# Output of a DFT surrogate for materials that may not exist (not simulated directly)

When triclinic Ca₃TiSi₂O₉ (#2) is calculated with ML-DFT-r2SCAN, the wavenumber of the most intense infrared band is 840 cm^-1.

When cubic CaCd₇Te₈ (#216) is calculated with ML-r2SCAN+rVV10 and r2SCAN, the wavenumber of the most intense infrared band is 180 cm^-1.

We ran ML-r2SCAN+rVV10 and r2SCAN on Ba3Al2N4 (C2/c) and found that its wavenumber of the most intense infrared band is 506 cm^-1.

We ran ML-DFT-r2SCAN on triclinic UZnCuO₅ (#1) and found that its wavenumber of the most intense infrared band is 562 cm^-1.

When trigonal SrAlIO₆ (#163) is calculated with ML-DFT-r2SCAN, the wavenumber of the most intense infrared band is 555 cm^-1.

We ran ML-r2SCAN+rVV10 and r2SCAN on rhombohedral GdHBrF (#166) and found that its wavenumber of the most intense infrared band is 841 cm^-1.

We ran ML-r2SCAN+U+rVV10 and HSE06 on triclinic SrV₁₃O₁₈ (#1) and found that its wavenumber of the most intense infrared band is 484 cm^-1.

When monoclinic NaAlSi₄O₁₀ (#13) is calculated with ML-DFT-r2SCAN, the wavenumber of the most intense infrared band is 1009 cm^-1.

When MnZnGa3RhSe4S4 (C2) is calculated with ML-DFT-r2SCAN, the wavenumber of the most intense infrared band is 289 cm^-1.

When rhombohedral In₂YVF₆ (#166) is calculated with ML-r2SCAN+U and HSE06, the wavenumber of the most intense infrared band is 377 cm^-1.

When triclinic ErWO₄Br (#2) is calculated with ML-DFT-r2SCAN, the wavenumber of the most intense infrared band is 905 cm^-1.

When YbI2 (P-3m1) is calculated with ML-r2SCAN+rVV10 and r2SCAN, the wavenumber of the most intense infrared band is 105 cm^-1.

We ran ML-DFT-r2SCAN on orthorhombic Ca₃GaP₃ (#62) and found that its wavenumber of the most intense infrared band is 240 cm^-1.

When LaNb3O9 (C2221) is calculated with ML-DFT-r2SCAN, the wavenumber of the most intense infrared band is 221 cm^-1.

We ran ML-r2SCAN+rVV10 and HSE06 on orthorhombic C₂H₂F₃NO (#19) and found that its wavenumber of the most intense infrared band is 2643 cm^-1.

We ran ML-DFT-r2SCAN on RhSi3As2 (P1) and found that its wavenumber of the most intense infrared band is 379 cm^-1.